Approximate values from a learned model for real and hypothetical materials.

* ZrRhO4 in I41md: ML-r2SCAN+U mean imaginary part of the interband dielectric function from 800 to 2500 nm 4.6
* Zr4Cu7RuRh6 in P1: ML-r²SCAN E 182 GPa
* Zr15Si8Tc14P12W21 in C2/m: ML-r²SCAN interband imaginary permittivity ε″ at 5 eV 12.8
* GdZr6TaO16 in P1, N(O) center: ML-HSE (remark: further charges may be stable) E_CBM - E(+1/0) 3.66 eV